Output of a DFT surrogate for real and hypothetical materials (not first-principles results).

| Crystal | Space group | Functional | Remark | Result |
|---|---|---|---|---|
| amorphous B0.9Lu0.1O1.5 on 4H-SiC | - | ML-r2SCAN with hybrid band edges | a learned potential made the glass; this method failed a lab check | electron barrier 2.98 eV |
| orthorhombic LiPdF3 | Immm | ML-r2SCAN | without LO-TO splitting | highest zone-center phonon 538 cm⁻¹ |